Machine-learning estimates, not calculations

ML-r²SCAN+rVV10 run on Fm-3m Au(100) on P63/mmc Sr(0001) finished: separation work = 2.52 J/m^2
ML-r²SCAN+rVV10 run on thorium tetrachloride (100)/cesium oxide (0001) stack finished: separation work = 0.31 J/m^2
ML-r²SCAN+rVV10 run on R32 Ni3Se2(01-12) on P-6m2 NbN(10-10) finished: separation work = 0.54 J/m^2
ML-r²SCAN+rVV10 run on Fm-3m Cu(110) on P3121 BiPO4(0001) (remark: this method failed a lab check: work of separation) finished: separation work = 1.15 J/m^2
ML-r²SCAN+rVV10 run on cerium(001)/Ta-terminated ε-TaN-type tantalum nitride (0001) interface (remark: this method has passed no lab check, and failed one on pairs that react) finished: ideal work of separation (W_sep) = 4.1 J/m^2
ML-r²SCAN+rVV10 run on LaPt2(100)/cadmium oxide (100) stack (remark: this method failed a lab check: work of separation) finished: separation work = 1.93 J/m^2
ML-r²SCAN+rVV10 run on P4/mmm TiAl(110) on I4/mmm Y2BiO2(001) finished: separation work = 2.12 J/m^2
ML-r²SCAN+rVV10 run on nickel antimonide (10-10)/copper(111) stack finished: separation work = 1.78 J/m^2
ML-r²SCAN+rVV10 run on Im-3m W(100) on I4/mmm HfH2(101) finished: separation work = 3.92 J/m^2
ML-r²SCAN+rVV10 run on Pm-3m CsPbF3(110) on Pn-3m SiC2N4(110) finished: separation work = 0.37 J/m^2
ML-r²SCAN+rVV10 run on Pm-3m TmAu(110) on I-43d Sc4C3(110) (remark: this method failed a lab check: work of separation) finished: separation work = 2.23 J/m^2
ML-r²SCAN+rVV10 run on silver thioarsenite (11-20)/barium hydride chloride (001) stack finished: separation work = 0.32 J/m^2